formula	symmetry	case	functional	remark	result
In0.8125Al0.1875As0.4375P0.5625/Al0.5625Ga0.4375As0.5Sb0.5 on InP(001)	-	-	ML-HSE06 with spin–orbit coupling	this method failed a lab check	hole barrier from the first layer into the second -0.47 eV
Ga<sub>3</sub>Mo<sub>9</sub>PdSeN<sub>17</sub>	#123	-	ML-r2SCAN+rVV10	-	bulk modulus 244 GPa
Ni (111)/Mo<sub>2</sub>N (100) stack	-	-	ML-r2SCAN+rVV10	this method failed a lab check	work of separation 3.85 J/m²
Y<sub>4</sub>B<sub>19</sub>	#12	-	ML-DFT-r2SCAN	-	mean linear thermal expansion at 300 K 5.0 ppm/K
LaPdAu<sub>4</sub>(0001) surface	#187	-	ML-RPBE	-	adsorption energy of Cl by RPBE -1.32 eV
La<sub>4</sub>Cu<sub>3</sub>Zn	#51	-	ML-DFT-r2SCAN	-	formation energy -0.15 eV per atom
RbTlHg6S7	Imm2	-	ML-DFT-HSE06	-	predicted band gap 1.86 eV
Sb (0001)/RhSi (001) stack	-	-	ML-r2SCAN+rVV10	this method failed a lab check	work of separation 0.97 J/m²
crystalline CuMo on amorphous Al2O3	-	-	ML-DFT-r2SCAN	a learned potential made the glass	unrelaxed work of separation 1.92 J/m²
Mg3Si on amorphous Al2O3	-	-	ML-DFT-r2SCAN	a learned potential made the glass; this method failed a lab check	effective work function 3.31 eV
Al0.75Ga0.25As0.25Sb0.75/InP on GaAs(001)	-	-	ML-HSE06 with spin–orbit coupling	this method failed a lab check	electron barrier from the first layer into the second -0.24 eV
HfMn<sub>3</sub>Pd<sub>12</sub>(001) surface	#123	-	an ML model of the study of adsorption in HSE06 (starting from r2SCAN's structures)	-	adsorption energy of OH by HSE06 0.18 eV
amorphous Si89W11 oxide	-	-	ML-r2SCAN+rVV10	a learned potential made the glass	Young's modulus 60 GPa
CaEr<sub>2</sub>S<sub>4</sub> (calcium erbium sulfide)	#62	(100) facet, from the bulk band edges	ML-r2SCAN+rVV10	4f levels left out	ionization energy 5.22 eV
C2/m BiSe<sub>2</sub> (10-1)/R-3c Al<sub>2</sub>O<sub>3</sub> (11-23) stack	-	-	ML-r2SCAN+rVV10	this method failed a lab check	work of separation 0.91 J/m²
Zn<sub>4</sub>Al<sub>2</sub>Te<sub>5</sub>	#141	-	ML-DFT (LDA)	-	bulk modulus 52 GPa
hexagonal tungsten bronze-type aluminum fluoride	-	Cr atom occupying an Al lattice site	ML-DFT-HSE06	further charges may be stable	transition level above valence band (0/-1) 7.37 eV
Ba2SiSb2As2	Fdd2	-	ML-DFT-HSE06	-	formation energy -0.73 eV per atom
amorphous Mo<sub>0.75</sub>Cr<sub>0.16</sub>Al<sub>0.09</sub> alloy	-	-	ML-DFT-r2SCAN	a learned potential made the glass	formation energy 0.32 eV/atom
Fm-3m MgS (100)/P4<sub>2</sub>/mnm MnF<sub>2</sub> (100) heterointerface	-	-	ML-r2SCAN+rVV10 with HSE06 band edges	-	valence offset (film less substrate) 0.87 eV
Lu<sub>5</sub>PdNi<sub>4</sub>	#123	-	ML-DFT-r2SCAN	-	predicted band gap 0.00 eV
NiGe contact on BP (110)	-	-	ML-DFT-r2SCAN	-	interface energy 1.74 J/m²
TeS<sub>3</sub>	#7	-	ML-G0W0 with spin-orbit coupling	-	predicted band gap 2.35 eV
C<sub>12</sub>H<sub>8</sub>Ag<sub>3</sub>N<sub>3</sub>O<sub>7</sub>	#2	-	ML-DFT-HSE06	-	predicted band gap 3.18 eV